Q: What does ML-DFT-r2SCAN give for O9PrSb3 (C2, monoclinic)?
A: The e⁻ polaron binding energy is 104 meV.

Q: What does ML-r2SCAN+rVV10 and r2SCAN give for CuKMgS2 (P-1, triclinic)?
A: The e⁻ polaron binding energy is 46 meV.

Q: What does ML-r2SCAN+rVV10 and r2SCAN give for H24C24SeNCl2O6 (P1)?
A: The e⁻ polaron binding energy is 134 meV.

Q: What does ML-DFT-r2SCAN give for GeMgNa2Se4 (I-42m, tetragonal)?
A: The e⁻ polaron binding energy is 42 meV.

Q: What does ML-DFT-r2SCAN give for FNaSrTe (P4/nmm, tetragonal)?
A: The e⁻ polaron binding energy is 56 meV.

Task: estimate the ML-r2SCAN+rVV10 and r2SCAN result for LiSn2Br5 (I4/mcm).
Answer: e⁻ polaron binding energy 76 meV

Q: What does ML-DFT-r2SCAN give for O8SnSr6 (Fm-3m, cubic)?
A: The e⁻ polaron binding energy is 126 meV.

Task: estimate the ML-DFT-r2SCAN result for Sr6Ga2Bi2Cl2O11 (C2).
Answer: e⁻ polaron binding energy 167 meV

Q: What does ML-DFT-r2SCAN give for CaO5Ti2 (P-1, triclinic)?
A: The e⁻ polaron binding energy is 305 meV.

Q: What does ML-DFT-r2SCAN give for O12RbSb3Zn4 (R3, rhombohedral)?
A: The e⁻ polaron binding energy is 90 meV.

Q: What does ML-DFT-r2SCAN give for Na10O30Sn2Te5Ti3 (R3, rhombohedral)?
A: The e⁻ polaron binding energy is 183 meV.

Q: What does ML-DFT-r2SCAN give for GaO12P3Sc2 (C2, monoclinic)?
A: The e⁻ polaron binding energy is 409 meV.